Estimates from a network trained on simulations for possibly hypothetical materials.

compound  symmetry  functional  result
AgAs15  P-1  ML-r2SCAN + spin-orbit coupling  conduction spin splitting coefficient α 0.0000 eV Å
K24V7PS4O28  #29  ML-r2SCAN+rVV10  volume 18.7 Å³/atom
Sc2Tl6GeBi4S16  #164  ML-r2SCAN+rVV10  volume 25.2 Å³/atom
MnTa4O12  #1  ML-r2SCAN+U shifted to the HSE06 gap  Abbe number 17.7